{"formula": "rhombohedral AlPd2Ti4", "sg": "R-3m, No. 166", "xc": "ML-r2SCAN", "Fermi-surface rms average of vF [×10⁵ m/s]": 2.4}
{"formula": "rhombohedral Cl6CuZn", "sg": "R-3, No. 148", "xc": "ML-r2SCAN", "Fermi-surface rms average of vF [×10⁵ m/s]": 1.9}
{"formula": "orthorhombic Ba3Pd3Sn8", "sg": "Immm, No. 71", "xc": "ML-r2SCAN", "Fermi-surface rms average of vF [×10⁵ m/s]": 5.1}
{"formula": "rhombohedral Cu3S8V", "sg": "R-3m, No. 166", "xc": "ML-r²SCAN+rVV10", "Fermi-surface rms average of vF [×10⁵ m/s]": 2.9}
{"formula": "monoclinic Mo2Pd3", "sg": "C2/m, No. 12", "xc": "ML-r2SCAN", "Fermi-surface rms average of vF [×10⁵ m/s]": 3.3}
{"formula": "hexagonal BiPdYb", "sg": "P-62m, No. 189", "xc": "ML-r2SCAN", "Fermi-surface rms average of vF [×10⁵ m/s]": 2.0}
{"formula": "Sr2Ag4In3Al", "sg": "P-4m2", "xc": "ML-r2SCAN", "Fermi-surface rms average of vF [×10⁵ m/s]": 7.6}
{"formula": "orthorhombic LaPt2Sr", "sg": "Amm2, No. 38", "xc": "ML-r2SCAN", "Fermi-surface rms average of vF [×10⁵ m/s]": 5.6}
{"formula": "tetragonal Au6BaGe4", "sg": "I-42m, No. 121", "xc": "ML-r2SCAN", "Fermi-surface rms average of vF [×10⁵ m/s]": 6.0}
{"formula": "Ta5Mn4W", "sg": "P4/mmm", "xc": "ML-r2SCAN", "Fermi-surface rms average of vF [×10⁵ m/s]": 5.4}
{"formula": "tetragonal AuBaMnP", "sg": "P4/nmm, No. 129", "xc": "ML-r2SCAN", "Fermi-surface rms average of vF [×10⁵ m/s]": 3.3}
{"formula": "rhombohedral Al2B5Co10Cr8Zn4", "sg": "R-3m, No. 166", "xc": "ML-r2SCAN", "Fermi-surface rms average of vF [×10⁵ m/s]": 1.5}